Surrogate-model predictions for possibly hypothetical materials:

* VNi3 on CdZnTe2(001): ML-r²SCAN with HSE06 band edges (remark: this method failed a lab check) electron barrier 0.9 eV